an ML model of the study of a defect (r²SCAN, against HSE06's band edges) predicts that the phosphorus interstitial in cubic Al2Ge2O7 (Fd-3m) (remark: further charges may be stable) has a defect's formation energy in mid-gap, under the growth that favours it of 5.97 eV.
ML-hybrid DFT (HSE06) gives monoclinic LuAlInCu3O9 (Pc) an estimated band gap of 1.82 eV.
ML-r²SCAN+rVV10 gives AsSbTeSe glass (atomic ratio As:Sb:Te:Se = 29:35:18:18) (remark: a learned potential made the glass) a density of 5.52 g/cm³.
ML-DFT (r2SCAN) predicts that cubic ScAlAs2 (F-43m) has a mean linear thermal expansion at 300 K of 3.9 ppm/K.
ML-r²SCAN+rVV10 predicts that V(110) deposited on zircon-structured ZrSiO4(100) (remark: this method failed a lab check) has a work of separation of 1.87 J/m².
ML-DFT (r2SCAN) gives Er5Si3 on Si(111), with segregated Al an interface energy of 0.44 J/m².
ML-DFT (r2SCAN) gives orthorhombic Sc3Al6CoGePt8 (Pnma) a resistivity at 300 K of 36.1 μΩ cm.
ML-DFT (r2SCAN) gives ZnO(10-10) contacted by ZrNi an interface energy of -2.93 J/m².